Surrogate-model predictions.

Calculations on Si and Zn on each other's sites in Zn2SiO4 [Imma] (charge: 0) with ML-r2SCAN yield an energy to exchange two nearby atoms of 2.2 eV.